Estimated by a model fitted to DFT

At the surrogate r2SCAN+rVV10 level, cubic Mo3Si(111)/hexagonal YSi2(11-20) shows an ideal work of separation (W_sep) of 3.7 J/m^2. According to surrogate r2SCAN+rVV10, hexagonal Tc(0001)/hexagonal CdS(11-20) (remark: this method failed a lab check: work of separation) has an ideal work of separation (W_sep) of 1.94 J/m^2. According to surrogate r2SCAN+rVV10, Al-terminated 211 MAX-structured Ta2AlC(0001) covered by Ir(001) (remark: this method has passed no lab check, and failed one on pairs that react) has a separation work of 5.86 J/m^2. At the surrogate r2SCAN+rVV10 level, P-3m1 HfSe2(0001) on Cc Cu2SnS3(010) shows an ideal work of separation (W_sep) of 0.26 J/m^2. At the surrogate r2SCAN+rVV10 level, pyrite-type PdAs2(111)/rhombohedral Ge4As2Te7(0001) (remark: this method failed a lab check: work of separation) shows an ideal work of separation (W_sep) of 0.9 J/m^2. According to surrogate r2SCAN+rVV10, Mg-terminated cubic perovskite-structured KMgF3(001) covered by Cu3Au(111) (remark: this method failed a lab check: a work of adhesion's change between two substrates) has a separation work of 0.51 J/m^2. At the surrogate r2SCAN+rVV10 level, monoclinic TaS3(10-2)/orthorhombic NiSi(001) shows an ideal work of separation (W_sep) of 1.35 J/m^2. At the surrogate r2SCAN+rVV10 level, P6422 TaSi2(0001) on P63/mmc Be(0001) shows an ideal work of separation (W_sep) of 3.07 J/m^2.